formula, space group, method, unscreened plasma frequency ωp from the r²SCAN functional [eV]
La₃Mg₇In₄, C2/m, ML-r2SCAN meta-GGA, 2.43